Surrogate-model predictions for possibly hypothetical materials (not simulated directly).

amorphous Hf79Zr21 oxynitride with 25% N by ML-DFT-r2SCAN (remark: a learned potential made the glass) → dielectric constant κ (static) 23.6
amorphous aluminum lanthanum zirconium oxide (Al0.43La0.39Zr0.18O1.59) by ML-DFT-r2SCAN (remark: a learned potential made the glass) → dielectric constant κ (static) 18.1
amorphous Si29Ti6Te40Se25 by ML-DFT-r2SCAN (remark: a learned potential made the glass) → dielectric constant κ (static) 9.3
amorphous tantalum tellurium silicon bismuth oxide (Ta0.66Te0.15Si0.11Bi0.08O2.29) by ML-DFT-r2SCAN (remark: a learned potential made the glass) → dielectric constant κ (static) 17.2
a-Ge-As-S (35 at.% As and 13 at.% S, balance Ge) by ML-DFT-r2SCAN (remark: a learned potential made the glass) → dielectric constant κ (static) 21.8
a-Te-Se-Ge (37 at.% Se and 23 at.% Ge, balance Te) by ML-DFT-r2SCAN (remark: a learned potential made the glass) → dielectric constant κ (static) 14.9
a-Ge-Bi-As (34 at.% Bi and 25 at.% As, balance Ge) by ML-DFT-r2SCAN (remark: a learned potential made the glass) → dielectric constant κ (static) 29.9
amorphous boron potassium silicon oxide (B0.42K0.3Si0.28O1.34) by ML-DFT-r2SCAN (remark: a learned potential made the glass) → dielectric constant κ (static) 5.31
a-Sn-Ge-Pb-Ga-O (cation ratio Sn:Ge:Pb:Ga = 80:8:7:5) by ML-DFT-r2SCAN (remark: a learned potential made the glass) → dielectric constant κ (static) 14.7
amorphous Zn73Ge11W11Si5 oxide by ML-DFT-r2SCAN (remark: a learned potential made the glass) → dielectric constant κ (static) 12.4
amorphous aluminum silicon lanthanum oxide (Al0.47Si0.4La0.13O1.7) by ML-DFT-r2SCAN (remark: a learned potential made the glass) → dielectric constant κ (static) 8.3
a-TaBaON (29.8 at.% Ta, 1.2 at.% Ba, 55.1 at.% O and 13.8 at.% N) by ML-DFT-r2SCAN (remark: a learned potential made the glass) → dielectric constant κ (static) 21.9
amorphous Sn65Ga18W17 oxide by ML-DFT-r2SCAN (remark: a learned potential made the glass) → dielectric constant κ (static) 13.8
amorphous silicon zirconium aluminum oxide (Si0.4Zr0.4Al0.2O1.9) by ML-DFT-r2SCAN (remark: a learned potential made the glass) → dielectric constant κ (static) 10.3
amorphous silicon aluminum zinc germanium oxide (Si0.59Al0.14Zn0.14Ge0.13O1.79) by ML-DFT-r2SCAN (remark: a learned potential made the glass) → dielectric constant κ (static) 5.33
a-LaAlHfON (29.7 at.% La, 9.8 at.% Al, 4.9 at.% Hf, 28.9 at.% O and 26.7 at.% N) by ML-DFT-r2SCAN (remark: a learned potential made the glass) → dielectric constant κ (static) 25.1